Surrogate-model predictions for materials that may not exist (not simulated directly):

a-Nb0.9Sc0.1O2.4/Ge
functional: ML-r2SCAN with hybrid band edges
remark: a learned potential made the glass; this method failed a lab check
conduction band offset (Nb0.9Sc0.1O2.4 minus Ge): 1.13 eV